Estimates, from a fitted model

YbSi0.9C5.1 (room temperature) — ML-estimated elastic modulus: 194 GPa
Ba1 Cl2 O6 (room temperature) — ML-estimated elastic modulus: 24.5 GPa
ErAl5Fe (room temperature) — ML-estimated elastic modulus: 166 GPa